Machine-learning estimates, not calculations

## cubic potassium hexachloroplatinate (111) covered by cubic boron arsenide (111)A
ML-estimated r2SCAN+rVV10 results
work per unit area to separate the interface into two free surfaces: 1.14 J/m2

## orthorhombic antiperovskite Sr$_3$SiO(010) covered by fcc aluminum(100)
ML-estimated r2SCAN+rVV10 results
remark: this method failed a lab check: work of separation
work per unit area to separate the interface into two free surfaces: 1.24 J/m2

## I41/amd Mo2N(001) on Fm-3m SrO(100)
ML-estimated r2SCAN+rVV10 results
remark: this method failed a lab check: work of separation
work per unit area to separate the interface into two free surfaces: 0.79 J/m2

## orthorhombic calcium bromide (100) covered by fcc copper(111)
ML-estimated r2SCAN+rVV10 results
remark: this method failed a lab check: work of separation
work per unit area to separate the interface into two free surfaces: 0.44 J/m2

## orthorhombic perovskite sodium magnesium fluoride (001) covered by tetragonal titanium trialuminide (112)
ML-estimated r2SCAN+rVV10 results
remark: this method failed a lab check: work of separation
work per unit area to separate the interface into two free surfaces: 0.68 J/m2

## cubic ruthenium aluminide (110) covered by hexagonal neodymium(0001)
ML-estimated r2SCAN+rVV10 results
work per unit area to separate the interface into two free surfaces: 3.41 J/m2

## tetragonal digallium pentatelluride (100) covered by hexagonal cadmium sulfide (10-10)
ML-estimated r2SCAN+rVV10 results
work per unit area to separate the interface into two free surfaces: 0.35 J/m2

## P21/c Co2Al9(011) on P63/mmc Mo2GaC(0001)
ML-estimated r2SCAN+rVV10 results
work per unit area to separate the interface into two free surfaces: 4.31 J/m2

## cubic boron arsenide (110) covered by cubic ZrRu(110)
ML-estimated r2SCAN+rVV10 results
remark: this method failed a lab check: work of separation
work per unit area to separate the interface into two free surfaces: 3.55 J/m2

## calcium(111)/N-ended ε-Fe2N-type ditantalum nitride (0001) interface
ML-estimated r2SCAN+rVV10 results
remark: this method has passed no lab check, and failed one on pairs that react
reversible work per unit area to separate the interface into two free surfaces: 2.62 J/m2

## tetragonal Ti$_5$Te$_4$(110) covered by trigonal tantalum hemicarbide (10-10)
ML-estimated r2SCAN+rVV10 results
work per unit area to separate the interface into two free surfaces: 2.14 J/m2

## cubic Nb$_3$Pt(110) covered by cubic Mo$_3$Ga(110)
ML-estimated r2SCAN+rVV10 results
work per unit area to separate the interface into two free surfaces: 6.26 J/m2

## trigonal magnesium iodide (0001) covered by cubic cadmium selenide (111)A
ML-estimated r2SCAN+rVV10 results
work per unit area to separate the interface into two free surfaces: 0.23 J/m2

## rhombohedral BiAlO$_3$(11-20) covered by rhombohedral RbHoO$_2$(10-14)
ML-estimated r2SCAN+rVV10 results
work per unit area to separate the interface into two free surfaces: 1.39 J/m2

## orthorhombic CsCuO(110) covered by cubic FeNi$_3$(110)
ML-estimated r2SCAN+rVV10 results
remark: this method failed a lab check: work of separation
work per unit area to separate the interface into two free surfaces: 0.47 J/m2

## trigonal CaMg$_2$Sb$_2$(0001) covered by tetragonal potassium tetrachloropalladate(II) (111)
ML-estimated r2SCAN+rVV10 results
work per unit area to separate the interface into two free surfaces: 0.49 J/m2

## P4132 Nb3Al2C(100) on I-42d SiO2(001)
ML-estimated r2SCAN+rVV10 results
remark: this method failed a lab check: work of separation
work per unit area to separate the interface into two free surfaces: 2.71 J/m2

## orthorhombic phosphorus(010) covered by fluorite-type nickel disilicide (110)
ML-estimated r2SCAN+rVV10 results
remark: this method failed a lab check: work of separation
work per unit area to separate the interface into two free surfaces: 0.42 J/m2

## CsCl-type SmRh(100) covered by hexagonal titanium(0001)
ML-estimated r2SCAN+rVV10 results
work per unit area to separate the interface into two free surfaces: 4.93 J/m2

## cubic rubidium bromide (110) covered by fcc nickel(111)
ML-estimated r2SCAN+rVV10 results
remark: this method failed a lab check: work of separation
work per unit area to separate the interface into two free surfaces: 0.41 J/m2

## lead(111)/CrB-type vanadium monoboride (111) interface
ML-estimated r2SCAN+rVV10 results
remark: this method has passed no lab check, and failed one on pairs that react
reversible work per unit area to separate the interface into two free surfaces: 1.72 J/m2

## cubic MgAu(100) covered by rhombohedral HgIn(11-20)
ML-estimated r2SCAN+rVV10 results
work per unit area to separate the interface into two free surfaces: 1.63 J/m2

## Fd-3m YIr2(111) on Pnma Sr2Si(100)
ML-estimated r2SCAN+rVV10 results
remark: this method failed a lab check: work of separation
work per unit area to separate the interface into two free surfaces: 2.94 J/m2

## Pnma Ni2Si(100) on Cmce Ga(001)
ML-estimated r2SCAN+rVV10 results
work per unit area to separate the interface into two free surfaces: 2.65 J/m2